| compound | space group | case | method | migration barrier Em [eV] |
|---|---|---|---|---|
| orthorhombic TaNiB | Pmmn, #59 | boron vacancy migration, path: the easiest | ML-r2SCAN on a learned potential's paths | 2.2 |